Surrogate-model predictions

Crystal	Method	Remark	Result
cubic Nb(110) grown on cubic ScB12(111)	ML-predicted r2SCAN+rVV10	-	work of interfacial separation 7 J/m^2
monoclinic Ni3Sn4(001) grown on trigonal SrZn2As2(0001)	ML-predicted r2SCAN+rVV10	this method failed a lab check: work of separation	work of interfacial separation 1.1 J/m^2
interface between Ta(110) and LaGaO3(120)	ML-predicted r2SCAN+rVV10	this method failed a lab check: a work of adhesion's change between two substrates	work of separation (WoS) 2.6 J/m^2
cubic Ni(111) grown on rhombohedral AlF3(0001)	ML-predicted r2SCAN+rVV10	this method failed a lab check: work of separation	work of interfacial separation 0.4 J/m^2